Output of a DFT surrogate for known or invented materials (not calculations):

Crystal	Space group	Functional	Cell volume per atom [Å³/atom]
Cs2ZrO3	Cmce	ML-r2SCAN+rVV10	23.0